# Predictions of a model fitted to DFT for materials that may not exist (not calculations)

ML-r2SCAN+rVV10 run on Cu3VTe2Se2 (space group Cmm2, No. 35) finished: shear modulus of elasticity = 24.6 GPa
ML-r2SCAN meta-GGA run on Hf39Zr26Fe15 (space group P4/mmm) finished: shear modulus of elasticity = 53 GPa
ML-r2SCAN meta-GGA run on V6SnIr4O25 (space group R3m) finished: shear modulus of elasticity = 39.8 GPa
ML-r2SCAN+U run on scandium oxyorthosilicate (space group P21/m, No. 11) finished: shear modulus of elasticity = 69 GPa